Surrogate-model predictions

When In on Al's site next to interstitial F in θ-Al2O3 [C2/m] is calculated with surrogate HSE06 (remark: shallow levels aren't counted), the (0/-1) acceptor level above the valence band is 1.43 eV.

We ran surrogate HSE06 on S on O's site next to S on O's site in cubic Y2O3 [Ia-3] (remark: shallow levels aren't counted) and found that its (-1/-2) double acceptor level above the valence band is 5.57 eV.

When Mn on Ga's site next to Sr on Ga's site in wurtzite GaN [P63mc] is calculated with ML-HSE06 (remark: shallow levels aren't counted), the (+1/0) donor level above the valence band is 0.85 eV.

We ran surrogate HSE06 on a pair made of La at the Hf position and B at the Hf position in baddeleyite-type HfO2 (remark: shallow levels aren't counted) and found that its (-2/-3) triple acceptor level above the valence band is 5.65 eV.

When Cl on O's site next to interstitial Cr in monoclinic ZrO2 [P21/c] is calculated with ML-HSE06 (remark: shallow levels aren't counted), the (+1/0) donor level above the valence band is 4.49 eV.

When a pair made of Sn at the Si position and Mg at the C position in 4H-SiC is calculated with ML-estimated HSE06 (remark: shallow levels aren't counted), the (+2/+1) double donor level above the valence band is 0.67 eV.

When a pair made of Y at the Zr position and B at the Hf position in ordered Hf0.5Zr0.5O2 [Pc] (an ordered alloy) is calculated with ML-HSE06 (remark: shallow levels aren't counted), the (+1/0) donor level above the valence band is 0.66 eV.

When a pair made of a missing Ga atom and Sn at the Ga position in zinc-blende GaP [F-43m] is calculated with ML-estimated HSE06 (remark: shallow levels aren't counted), the (0/-1) acceptor level above the valence band is 0.54 eV.

We ran estimated HSE06 on Ga on Zn's site next to interstitial Cr in InGaZnO4 [P2/m] (an ordered alloy) (remark: shallow levels aren't counted) and found that its (+3/+2) triple donor level above the valence band is 1.49 eV.

We ran ML-HSE06 on a pair made of an interstitial Cr atom and a substitutional Sn dopant in C [Fd-3m] (remark: shallow levels aren't counted) and found that its (+2/+1) double donor level above the valence band is 1.73 eV.

We ran estimated HSE06 on a pair made of interstitial O and C at the O position in alpha-quartz SiO2 (remark: shallow levels aren't counted) and found that its (-1/-2) double acceptor level above the valence band is 6.69 eV.

When a pair made of an interstitial H atom and Be at the Ge position in rutile GeO2 is calculated with ML-HSE06 (remark: shallow levels aren't counted), the (+1/0) donor level above the valence band is 0.52 eV.